ML estimates for possibly hypothetical materials.

compound  theory  electron barrier [eV]
NaTaO3(001)–Pd(111) interface  ML-r2SCAN+rVV10 with HSE06 band edges  0.81